Q: What does ML-DFT (r2SCAN) give for amorphous Zr30N25Y23Si22 oxide (remark: a learned potential made the glass)?
A: The dielectric constant κ (static) is 14.